Estimates from a network trained on simulations.

Formula; Method; Remark; Valence offset (film less substrate) [eV]
P63/mmc LaSeF(0001) on Fd-3m Si(111); ML-r²SCAN+rVV10 with HSE06 band edges; -; -1.2
I41/a CaZnF4(112) on Fm-3m CaS(100), fit 2; ML-r²SCAN+rVV10 with HSE06 band edges; -; -4.1
CuInS2(110) on a LaVO4(010) substrate; ML-r²SCAN+rVV10 with HSE06 band edges; -; 3.3
Fm-3m CaS(100) on I41/amd YPO4(100); ML-r²SCAN+rVV10 with HSE06 band edges; -; 2.9
Fd-3m MgAl2O4(100) on P63/mmc MoSe2(0001); ML-r²SCAN+rVV10 with HSE06 band edges; -; -3.4
Immm K2PtS2(001) on Pna21 CdGeN2(010); ML-r²SCAN+rVV10 with HSE06 band edges; -; 0.8
K2Te(111) on a BaTe3(100) substrate; ML-r²SCAN+rVV10 with HSE06 band edges; -; 0.6
AgScO2(01-12) on an InN(10-10) substrate; ML-r²SCAN+rVV10 with HSE06 band edges; -; -0.5
CuCrO2(1-102) on a SrTiO3(100) substrate; ML-r²SCAN+rVV10 with HSE06 band edges; -; 1.7
orthorhombic SrZrO3(001) on a BaSnO3(110) substrate; ML-r²SCAN+rVV10 with HSE06 band edges; -; 0.1
B6P(10-11) on an YN(100) substrate; ML-r²SCAN+rVV10 with HSE06 band edges; -; -1.1
LiCoO2(0001) on a KMnF3(100) substrate; ML-r²SCAN+rVV10 with HSE06 band edges; -; 0.1
Lu2SiO5(11-1) on a ZnTe(100) substrate; ML-r²SCAN+rVV10 with HSE06 band edges; -; -3.4
Aea2 Si2CN4(100) on P63/mmc MoTe2(0001); ML-r²SCAN+rVV10 with HSE06 band edges; -; -2.0
SrMg2Bi2(10-11) on a RbHoSe2(10-14) substrate; ML-r²SCAN+rVV10 with HSE06 band edges; 4f levels left out; 2.0
MgS(100) on an In4Sn3O12(100) substrate; ML-r²SCAN+rVV10 with HSE06 band edges; -; 1.9
XeF4(10-2) on a K2Te(110) substrate; ML-r²SCAN+rVV10 with HSE06 band edges; -; -2.1
Mg2Si(111) on a SiO2(100) [P4_12_12] substrate; ML-r²SCAN+rVV10 with HSE06 band edges; -; 4.5
BaS3(101) on a CsCl(110) substrate; ML-r²SCAN+rVV10 with HSE06 band edges; -; 2.1
NaMgF3(001) on a BaCeO3(010) substrate; ML-r²SCAN+rVV10 with HSE06 band edges; -; -3.8
cubic CdSe(110) on a Rb2HgO2(001) substrate; ML-r²SCAN+rVV10 with HSE06 band edges; -; -1.3
Ca3PN(110) on a Cs2ZrCl6(111) substrate; ML-r²SCAN+rVV10 with HSE06 band edges; -; 4.3
CoAsS(010) on an orthorhombic CsPbBr3(010) substrate; ML-r²SCAN+rVV10 with HSE06 band edges; -; -0.3
CaF2(110) on a Sb2Te3(0001) substrate; ML-r²SCAN+rVV10 with HSE06 band edges; -; -4.2